Estimated by a model fitted to DFT

According to surrogate HSE06, a carbon–tungsten defect pair (C_{O}–W_{Hf}) in monoclinic hafnium oxide has a binding energy (positive if they attract) (C_O(-1) + W_Hf(+1) → C_O–W_Hf(0)) of 2.81 eV.